Surrogate-model predictions

Compound  Space group  Case  Theory  Result
monoclinic HfO2  P21/c  niobium at a hafnium site paired with a C_i interstitial  ML-predicted HSE06  binding energy (positive if they attract) (Nb_Hf(+1) + C_i(-2) → Nb_Hf–C_i(-1)) 1.5 eV
zinc-blende SiGe  -  complex of the Si vacancy and the Li interstitial at nearest-neighbour separation, an ordered alloy  ML-HSE06  binding energy of the neutral pair 1.53 eV
diamond-cubic Ge  Fd-3m  aluminum replacing a germanium atom paired with zinc at a germanium site  ML-estimated HSE06  energy released by the reaction Al_Ge(-1) + Zn_Ge(-2) + 2 h⁺ → Al_Ge–Zn_Ge(-1) -0.13 eV
tungstenite (WS2)  P63/mmc  first-neighbour pair formed by the Si-on-W substitution and an extra Na atom between lattice sites  ML-estimated HSE06  stabilization energy of the pair in Si_W(-2) + Na_i(+1) → Si_W–Na_i(-1) 1.23 eV
zinc-blende GaP  -  Ca on Ga's site next to W on Ga's site  surrogate HSE06  energy lowering upon pairing, Ca_Ga(-1) + W_Ga(+2) → Ca_Ga–W_Ga(+1) 0.76 eV
β-Si3N4  -  In on Si's site next to K on Si's site  ML-predicted HSE06  fixed-charge binding energy (q = -1) 0.45 eV
zinc-blende GaAs  F-43m  F_As-Si_Ga pair  ML-estimated HSE06  complex binding energy for total charge -1 1.25 eV
A-type La2O3  -  nearest-neighbour pair of one Cu atom in an interstitial position and S substituting for O  surrogate HSE06  charge-conserving binding energy for S_O(+2) + Cu_i(+1) → S_O–Cu_i(+3) 0.15 eV
InGaZnO4  P2/m  Si_O-Ti_In pair, an ordered alloy  ML-estimated HSE06  stabilization energy of the pair in Si_O(0) + Ti_In(+1) → Si_O–Ti_In(+1) 0.51 eV
wurtzite ZnO  -  nearest-neighbor pair of Sr on the Zn site and P replacing an O atom  ML-predicted HSE06  energy gain upon P_O(+3) + Sr_Zn(0) → P_O–Sr_Zn(+3) 0.72 eV
rutile GeO2  -  complex of boron replacing a germanium atom and lanthanum in place of one germanium atom  ML-HSE06  defect-pair binding energy for B_Ge(0) + La_Ge(0) → B_Ge–La_Ge(0) 1.81 eV
HfZrO4  Pc  1NN complex of one Ge atom in place of a host Hf atom with Sr at a site normally held by Hf, an ordered alloy  surrogate HSE06  binding energy (positive if they attract) (between neutral defects) 1.09 eV
zircon, ZrSiO4  -  In_Zr-Fe_i complex  ML-predicted HSE06  charge-conserving binding energy for In_Zr(-1) + Fe_i(-1) → In_Zr–Fe_i(-2) 0 eV
rhombohedral perovskite LaAlO3  -  Ga_Al-Mn_Al complex  ML-estimated HSE06  association energy for Ga_Al(0) + Mn_Al(+1) → Ga_Al–Mn_Al(+1) 0.09 eV
hafnon, HfSiO4  -  Cu on Si's site next to P on Si's site  ML-predicted HSE06  fixed-charge binding energy (q = -1) 0.7 eV
α-quartz SiO2  -  first-neighbour pair formed by substitutional Hf on the Si site and the B_Si substitutional defect  estimated HSE06  binding energy (positive if they attract) (B_Si(-1) + Hf_Si(0) → B_Si–Hf_Si(-1)) 0.31 eV
antiferrodistortive SrTiO3  -  nearest-neighbour pair of the Sb_Sr substitutional defect and Re substituting for Sr  ML-HSE06  binding energy at E_F = the host's own trapped hole's level -0.25 eV
bixbyite In2O3  Ia-3  Mo replacing an In atom next to Si in place of one O atom  estimated HSE06  defect-pair binding energy for Mo_In(+1) + Si_O(-1) → Mo_In–Si_O(0) 1.92 eV
diamond cubic Si  Fd-3m  nearest-neighbor pair of palladium substituting for silicon and an Ag_Si substitution  estimated HSE06  stabilization energy of the pair in Ag_Si(-1) + Pd_Si(0) → Ag_Si–Pd_Si(-1) 1.75 eV
rutile SnO2  -  1NN complex of an interstitial Fe atom with substitutional As on the O site  surrogate HSE06  binding energy of the neutral pair 1.5 eV
cubic BN  -  Re on B's site next to Si on B's site  surrogate HSE06  neutral-state association energy 1.99 eV
4H-SiC  P63mc  Mg on the Si site next to interstitial Na  ML-HSE06  fixed-charge binding energy for Mg_Si(0) + Na_i(+1) → Mg_Si–Na_i(+1) 0.52 eV
wurtzite AlN  -  C on N's site next to interstitial N  ML-HSE06  binding energy for all-neutral constituents 2.75 eV
Si2N2O  Cmc21  Ca on Si's site next to P on Si's site  ML-HSE06  binding energy for E_F pinned at the valence band's top 0.31 eV